# Output of a DFT surrogate for materials that may not exist (not simulated directly)

Task: estimate the ML-HSE06 with spin-orbit coupling where it matters, averaged at 300 K, over all directions result for Sc3In5Se9S [P212121].
Answer: mean hole mass in HSE06 0.91 mₑ

Q: What does ML-r2SCAN+rVV10 give for AgPaS3 [Pm-3m]?
A: The hole mass is 0.47 m_e.

Task: estimate the ML-r2SCAN+rVV10 result for Ge22H21C11Br3O9 [P-1, no. 2].
Answer: hole mass 6.3 m_e

Q: What does ML-r2SCAN+U give for Y7HfW7SiO32 [P1, no. 1]?
A: The hole mass is 11.9 m_e.

Task: estimate the ML-r2SCAN+rVV10 result for SiH4Te [Amm2, no. 38].
Answer: hole mass 0.94 m_e

Q: What does ML-r2SCAN+rVV10 give for cadmium zinc sulfide (CdZn2S3) [Cc, no. 9]?
A: The hole mass is 0.90 m_e.

Task: estimate the ML-DFT-r2SCAN result for PbSnO3 (lead metastannate) [P63mc, no. 186].
Answer: hole mass 1.44 m_e

Task: estimate the ML-r2SCAN+U result for gadolinium cobalt vanadium oxide (Gd3Co2VO9) [P21212, no. 18].
Answer: hole mass 8.5 m_e

Task: estimate the ML-r2SCAN+U+rVV10 result for Si4H12N2O10P2Ta2 [P21/c, no. 14].
Answer: hole mass 7.4 m_e

Q: What does ML-DFT-r2SCAN give for Ra2PdTeO6 [C2/m]?
A: The hole mass is 3.6 m_e.

Q: What does ML-DFT-r2SCAN give for barium lanthanum niobium oxide (Ba3LaNb3O12) [P-1, no. 2]?
A: The hole mass is 7.5 m_e.

Task: estimate the ML-r2SCAN+U result for barium nickel tantalum oxide (Ba4NiTa10O30) [C2, no. 5].
Answer: hole mass 4.9 m_e

Q: What does ML-DFT-r2SCAN give for Ba2YGaO5 [Cmc21]?
A: The hole mass is 4.3 m_e.

Q: What does ML-DFT-r2SCAN give for Sr3CaNp2N6 [C2/m]?
A: The hole mass is 3.7 m_e.

Task: estimate the ML-DFT-r2SCAN result for BeAl2SiAs4 [I-4, no. 82].
Answer: hole mass 0.43 m_e

Task: estimate the ML-r2SCAN+rVV10 result for H24C27BrNO5 [C2/c, no. 15].
Answer: hole mass 11.4 m_e